A fitted model's guesses for known or invented materials.

According to ML-r²SCAN, Sr3Ag3In (C2/m) has an enthalpy of formation of -0.33 eV per atom.
According to ML-HSE06 + spin-orbit coupling, CdTe/Hg0.625Cd0.375Te on CdTe(001) (remark: this method failed a lab check) has a valence band offset of CdTe with respect to Hg₀.₆₂₅Cd₀.₃₇₅Te of -0.31 eV.